orthorhombic Ba-Ca-Pt compound BaCa3Pt (Pmn2_1, orthorhombic) by ML-r²SCAN+rVV10 => ΔHf -0.47 eV atom⁻¹
tetragonal barium indium iron oxide (Ba12In3FeO20) (I4/m, tetragonal), (101) face, from the bulk band edges by ML-HSE06 => ionization potential 4.38 eV